| Compound | Space group | Case | Functional | Remark | Result |
|---|---|---|---|---|---|
| Ca3BiN | Pm-3m, no. 221 | point defect V_Bi, in the growth regime where the defect forms most readily | ML-r2SCAN with HSE06 band edges | further charges may be stable | formation energy for E_F in the middle of the band gap 0.5 eV |
| amorphous As0.44S0.37K0.1Ge0.09 | - | - | ML-r2SCAN+rVV10 | a learned potential made the glass | density 3.6 g cm⁻³ |